These calculated values have been blurred a little, so none is exact.

In the approximate HSE06 description of diffusion of the Hf_{Ga}-V_{Ga} complex in monoclinic Ga₂O₃ (C2/m, No. 12, β-phase, -2 charge state) (remark: r2SCAN's barrier changed by -0.35 eV from the smaller supercell to the larger, so it may not be converged in the cell's size), the energy at the top of the highest solute-atom jump is about 2.35 eV.
Approximate r2SCAN | diffusion of the Ga_{Al}-V_{Al} complex in rhombohedral Al₂O₃ (R3̄c, No. 167, corundum, -3 charge state) | energy at the top of the highest solute-atom jump | 1.80 eV
At the approximate r2SCAN level, the energy at the top of the highest solute-atom jump for diffusion of the Se_{Si}-V_{Si} complex in cubic Si (Fd3̄m, No. 227, diamond-cubic, neutral, unpaired electrons: 2) (remark: If the spin changes on the way, to 0 unpaired electrons, the barrier in r2SCAN could be as low as 2.00 eV; If the spin changes on the way, to 0 unpaired electrons, the barrier in HSE06 could be as low as 2.01 eV) is about 1.35 eV.
What does approximate HSE06 give for the energy at the top of the highest solute-atom jump of In migration by the vacancy mechanism in AlAs (F-43m, zinc-blende, on Al's site, paired with a vacancy of Al, charge -3)? about 1.89 eV.
The short answer is that the approximate r2SCAN energy at the top of the highest solute-atom jump for W migration by the vacancy mechanism in Ni (Fm-3m, fcc, on Ni's site, paired with a vacancy of Ni) is about 1.1 eV.
Method: approximate r2SCAN; property: energy at the top of the highest solute-atom jump; structure: diffusion of the Be_{In}-V_{In} complex in cubic In₂O₃ (Ia3̄, No. 206, bixbyite, -4 charge state) (remark: The guest and the vacancy have formal charges of one sign, so they may repel, and be kept together only by the definition); value: 1.28 eV.
Using approximate r2SCAN, we find that the energy at the top of the highest solute-atom jump for diffusion of the B_{Si}-V_{Si} complex in cubic SiC (F4̄3m, No. 216, 3C, neutral, unpaired electrons: 1) is 6.1 eV.
According to approximate r2SCAN, the energy at the top of the highest solute-atom jump for diffusion of the Sc_{La}-V_{La} complex in trigonal La₂O₃ (P3̄m1, No. 164, hexagonal, -3 charge state) equals 1.9 eV.
This section concerns diffusion of the S_{N}-V_{N} complex in hexagonal AlN (P6₃mc, No. 186, wurtzite, +2 charge state) (remark: The guest and the vacancy have formal charges of one sign, so they may repel, and be kept together only by the definition), whose energy at the top of the highest solute-atom jump in approximate HSE06 is 3.8 eV.
Approximate r2SCAN | diffusion of the Sn_{Hf}-V_{Hf} complex in orthorhombic HfO₂ (Pca2₁, No. 29, polar orthorhombic, -4 charge state) (remark: The r2SCAN search in the smaller supercell gave a path whose top lies 0.5 eV above this path's highest saddle in that same cell; The r2SCAN search in 96 sites also met a path whose top is at only about 2.2 eV) | energy at the top of the highest solute-atom jump | 2.65 eV
The value we adopt for the approximate r2SCAN energy at the top of the highest solute-atom jump of Ge migration by the vacancy mechanism in NiSi (Pnma, orthorhombic, on Ni's site, paired with a vacancy of Ni) is 1.45 eV.
